Surrogate-model predictions

Within ML-estimated DFT-HSE06, Na on Ti's site next to Te on O's site in tetragonal SrTiO3 (I4/mcm) is found to have a binding energy of the complex (positive means attraction) for (Na_{Ti}-Te_{O})^• from Na_{Ti}′ + Te_{O}^•• of 1.62 eV.
Interstitial N diffusion in polar orthorhombic HfO2 (Pca2_1) (q=+3) was studied in ML-estimated DFT-HSE06, where its migration barrier equals 0.99 eV.
Within surrogate DFT-HSE06, a Cr interstitial complexed with a substitutional Zr impurity at the Ga site in beta-Ga2O3 (remark: shallow levels aren't counted) is found to have a (2+/1+) defect level above the top of the valence band of 3.28 eV.
Within ML-DFT-HSE06, an O interstitial complexed with a Fe interstitial in diamond-cubic Ge (Fd-3m) is found to have a binding energy of the complex (positive means attraction) for n-type limit, EF = Ec of 0.4 eV.
Within estimated DFT-HSE06, B on Al's site next to Sr on Al's site in wurtzite AlN (P63mc) is found to have a binding energy of the complex (positive means attraction) for (B_{Al}-Sr_{Al})^•• from B_{Al}^• + Sr_{Al}^• of 0.69 eV.
Within ML-DFT-HSE06, a Cr interstitial complexed with a substitutional Ga impurity at the Zr site in monoclinic O2Zr (P2_1/c) is found to have a binding energy of the complex (positive means attraction) for (Ga_{Zr}-Cr_{i})^• from Ga_{Zr}′ + Cr_{i}^•• of 1.23 eV.
Interstitial Mo diffusion in zinc-blende CdTe (F-43m) (q=+2) was studied in surrogate DFT-r2SCAN, where its migration barrier equals 0.87 eV.
Within ML-DFT-HSE06, a substitutional Y impurity at the Si site complexed with a substitutional As impurity at the O site in alpha-quartz O2Si (P3_221) (remark: shallow levels aren't counted) is found to have a (1+/0) defect level above the top of the valence band of 2.88 eV.